# Neural-network predictions for possibly hypothetical materials (not first-principles results)

AgSbO3/NaTaO3 on KTaO3(001)
functional: an ML model of a dielectric-dependent hybrid with spin–orbit coupling
remark: this method failed a lab check
valence band offset (AgSbO3 relative to NaTaO3): 0.77 eV

β-Al1.25In0.25Ga0.5O3/β-Al1.5Ga0.5O3 on β-Ga2O3(−201)
functional: an ML model of a dielectric-dependent hybrid with spin–orbit coupling
remark: this method failed a lab check
valence band offset (β-Al1.25In0.25Ga0.5O3 relative to β-Al1.5Ga0.5O3): 0.26 eV